Estimated by a model fitted to DFT

polar orthorhombic HfO2, nearest-neighbour configuration of Ta substituting for Hf and Ni at an interstitial site | estimated HSE06 | reaction energy gain for Ta_Hf(-1) + Ni_i(0) → Ta_Hf–Ni_i(-1): 0.79 eV
4H-SiC, P on the Si sublattice in the first coordination shell of interstitial Li | ML-HSE06 | binding energy evaluated at mid-gap: -0.43 eV